Cs5K7Pt2I5N4Cl6 (P-1); ML-r2SCAN+rVV10; shear modulus: 8.1 GPa
amorphous Ga74Co23O3 at 2.246 g/cm³; ML-r2SCAN+rVV10 (remark: a learned potential made the glass); E: 102 GPa